C5H8LiNO4 (space group P212121) | ML-r2SCAN+rVV10 (remark: without LO-TO splitting) | top optical phonon 3424 cm⁻¹
triclinic Ra4CaTi3O13 (space group P-1, triclinic) | ML-r2SCAN meta-GGA (remark: without LO-TO splitting) | top optical phonon 930 cm⁻¹
AsSe2 (space group C2) | ML-r2SCAN+D4 (remark: without LO-TO splitting) | top optical phonon 286 cm⁻¹
orthorhombic Cs6ZnSn2 (space group Cmc2_1, orthorhombic) | ML-r2SCAN meta-GGA (remark: without LO-TO splitting) | top optical phonon 195 cm⁻¹
tetragonal BaS3 (space group P-42_1m, tetragonal) | ML-r2SCAN meta-GGA (remark: without LO-TO splitting) | top optical phonon 467 cm⁻¹
tetragonal MnOs2O6 (space group P4_2/mnm, tetragonal) | ML-r2SCAN+U (remark: without LO-TO splitting) | top optical phonon 775 cm⁻¹
chalcopyrite MgSnP2 | ML-r2SCAN meta-GGA (remark: without LO-TO splitting) | top optical phonon 363 cm⁻¹
triclinic AuGaF6 (space group P-1, triclinic) | ML-r2SCAN meta-GGA (remark: without LO-TO splitting) | top optical phonon 634 cm⁻¹
monoclinic Lu2ScCo6B6 (space group C2, monoclinic) | ML-r2SCAN meta-GGA (remark: without LO-TO splitting) | top optical phonon 768 cm⁻¹
monoclinic Ga2Te3 (space group Cc, monoclinic) | ML-r2SCANh (remark: without LO-TO splitting) | top optical phonon 236 cm⁻¹
SrCa2AlO4F (space group I4/mcm) | ML-r2SCAN meta-GGA (remark: without LO-TO splitting) | top optical phonon 782 cm⁻¹
orthorhombic Ba2MgSb2 (space group Cmc2_1, orthorhombic) | ML-r2SCAN+rVV10 (remark: without LO-TO splitting) | top optical phonon 226 cm⁻¹
monoclinic Lu2ScGaO6 (space group P2_1/c, monoclinic) | ML-HSE06 hybrid DFT (remark: without LO-TO splitting) | top optical phonon 675 cm⁻¹
LuPd2In (space group Fm-3m) | ML-r2SCAN meta-GGA (remark: without LO-TO splitting) | top optical phonon 146 cm⁻¹
tetragonal Hf3Zr6Cu4Ir8 (space group P4/mmm, tetragonal) | ML-r2SCAN meta-GGA (remark: without LO-TO splitting) | top optical phonon 248 cm⁻¹
rhombohedral GaCo3 (space group R-3m, rhombohedral) | ML-r2SCAN meta-GGA (remark: without LO-TO splitting) | top optical phonon 280 cm⁻¹
Na5Mn2GaF12 (space group P-1) | ML-r2SCAN+U (remark: without LO-TO splitting) | top optical phonon 538 cm⁻¹
triclinic Cs6Zn2Te18P3Cl19 (space group P1, triclinic) | ML-r2SCAN+rVV10 (remark: without LO-TO splitting) | top optical phonon 446 cm⁻¹
Ti3B20O6N20 (space group P1) | ML-PBE0 (remark: without LO-TO splitting) | top optical phonon 1473 cm⁻¹
tetragonal FeMoO4 (space group P-42_1m, tetragonal) | ML-r2SCAN+U (remark: without LO-TO splitting) | top optical phonon 819 cm⁻¹
tetragonal BaAu2F12 (space group P-4m2, tetragonal) | ML-r2SCAN+rVV10 (remark: without LO-TO splitting) | top optical phonon 678 cm⁻¹
BaGa2Te2Se2 (space group Cccm) | ML-r2SCAN+rVV10 (remark: without LO-TO splitting) | top optical phonon 267 cm⁻¹
Y3Bi3As5Se (space group I-4m2) | ML-r2SCAN meta-GGA (remark: without LO-TO splitting) | top optical phonon 198 cm⁻¹
monoclinic BiInS4 (space group P2/c, monoclinic) | ML-r2SCAN meta-GGA (remark: without LO-TO splitting) | top optical phonon 395 cm⁻¹